Machine-learning estimates, not calculations

C [Fd-3m], Be on C's site next to Be on C's site | ML-DFT-HSE06 (remark: shallow levels aren't counted) | trap level E_t − E_v (0/−1) 1.9 eV
bixbyite In2O3, W-W pair (W_In–W_In) | estimated DFT-HSE06 (remark: shallow levels aren't counted) | trap level E_t − E_v (+6/+5) 1.84 eV
ZnSe (zinc selenide), C-O pair (C_Zn–O_Se) | ML-estimated DFT-HSE06 (remark: shallow levels aren't counted) | trap level E_t − E_v (+2/0) 1.19 eV
cubic BAs [F-43m], Al on B's site next to interstitial Cl | estimated DFT-HSE06 (remark: shallow levels aren't counted) | trap level E_t − E_v (0/−1) 1.09 eV
rutile TiO2 [No. 136], Cl-Cl pair (Cl_O–Cl_i) | estimated DFT-HSE06 (remark: shallow levels aren't counted) | trap level E_t − E_v (+1/0) 2.73 eV
Si, Ti-Si pair (Ti_Si–Si_i) | ML-predicted DFT-HSE06 (remark: shallow levels aren't counted) | trap level E_t − E_v (0/−1) 1.13 eV
hexagonal La2O3, C-Ti pair (C_O–Ti_La) | estimated DFT-HSE06 (remark: shallow levels aren't counted) | trap level E_t − E_v (−1/−2) 4.5 eV
cubic Sc2O3 [No. 206], F-Te pair (F_O–Te_O) | ML-DFT-HSE06 (remark: shallow levels aren't counted) | trap level E_t − E_v (+1/−1) 4.94 eV
zircon (ZrSiO4), Fe-vacancy pair (Fe_Zr–Va_O) | ML-DFT-HSE06 (remark: shallow levels aren't counted) | trap level E_t − E_v (0/−1) 3.91 eV
monoclinic HfO2 [No. 14], Li-H pair (Li_Hf–H_i) | ML-predicted DFT-HSE06 (remark: shallow levels aren't counted) | trap level E_t − E_v (+1/0) 0.77 eV
3C-SiC [No. 216], Mo-N pair (Mo_C–N_Si) | ML-estimated DFT-HSE06 (remark: shallow levels aren't counted) | trap level E_t − E_v (+2/+1) 1.01 eV
2H-WS2, Zr-O pair (Zr_W–O_i) | ML-DFT-HSE06 (remark: shallow levels aren't counted) | trap level E_t − E_v (0/−1) 0.38 eV
α-quartz GeO2 [No. 152], C-vacancy pair (C_Ge–Va_O) | ML-DFT-HSE06 (remark: shallow levels aren't counted) | trap level E_t − E_v (+2/0) 3.4 eV
CdTe (cadmium telluride), vacancy-N pair (Va_Te–N_i) | ML-estimated DFT-HSE06 (remark: shallow levels aren't counted) | trap level E_t − E_v (+1/−1) 1.31 eV
HfZrO4 (hafnium zirconium oxide) [No. 7], Co-O pair (Co_i–O_i), chemically ordered alloy | estimated DFT-HSE06 (remark: shallow levels aren't counted) | trap level E_t − E_v (−2/−3) 5 eV
InGaZnO4 (indium gallium zinc oxide) [No. 10], Ti-O pair (Ti_Ga–O_i), chemically ordered alloy | surrogate DFT-HSE06 (remark: shallow levels aren't counted) | trap level E_t − E_v (+2/+1) 0.13 eV